## film of Ni3Sn4(100) [C2/m] on KN3(112) [I4/mcm]
ML-r²SCAN+rVV10 with HSE06 band edges results
remark: this method failed a lab check
electron Schottky barrier: 2.53 eV

## U2Ir3Ga9 (P-42m, #111)
ML-r2SCAN meta-GGA results
ΔEf: -0.56 eV per atom

## CuInSnSe4 (I-4, #82), hydrogen interstitial (H(i))
an ML model of the study of a defect (r²SCAN, against HSE06's band edges) results
remark: further charges may be stable
mid-gap defect formation energy in the most favourable chemical-potential limit: 1.22 eV

## Ag2Cs6Tl (P-62m)
ML-r2SCAN meta-GGA results
shear modulus: 3.65 GPa

## Ir2CS2 (P-3m1)
ML-r2SCAN meta-GGA results
ΔEf: -0.09 eV per atom

## RhPtSi (P-62m, #189)
ML-HSE06 hybrid DFT results
predicted band gap Eg: 0.00 eV

## Zn4AlC3(0001) slab (P6_3/mmc, #194)
an ML model of the study of adsorption in HSE06 (starting from r²SCAN's structures) results
adsorption energy E_ads of NH3 calculated with the HSE06 hybrid functional: -0.68 eV

## PbHfxTi1−xO3 (x = 0.75)–LaScO3 heterointerface, coherently strained to (001)-oriented Ba0.5Sr0.5Zr0.5Ti0.5O3
an ML model of a dielectric-dependent hybrid+SOC results
remark: this method failed a lab check
conduction band offset ΔEc (positive if lower in PbHf0.75Ti0.25O3): 2.11 eV

## KLi7Ca4O8 (I-4m2, #119)
ML-r²SCAN+rVV10 results
effective hole mass: 2.38 m0

## monolayer SnS on TiN(100)
ML-r²SCAN+rVV10 with HSE06 band edges results
remark: this method failed a lab check
electron Schottky barrier: 0.27 eV

## Sr4ZrSn5O16 (Cm, #8)
ML-r2SCAN meta-GGA results
bulk modulus B: 133 GPa

## Fm-3m CaO(100) on Ima2 Ba2In2O5(100)
ML-r²SCAN+rVV10 with HSE06 band edges results
valence band offset ΔEv (positive if lower in Ba2In2O5): -1.33 eV

## NdZn(110) slab (Pm-3m, #221)
ML-r2SCAN meta-GGA results
electron work function: 3.20 eV

## OsSbS (P2_1/c, #14)
ML-r²SCAN+rVV10 results
average LTC at room temperature excluding isotope scattering, from r2SCAN Boltzmann transport calculations: 28.8 W/(m·K)

## Ra5Pa4O15 (P-3m1), (10-10) surface, from the bulk band edges
ML-HSE06 hybrid DFT results
ionization potential: 5.03 eV

## Ba3GaAsS7(11-3) slab (Pnma, #62), from the bulk band edges
ML-r²SCAN+rVV10 results
ionization potential: 5.30 eV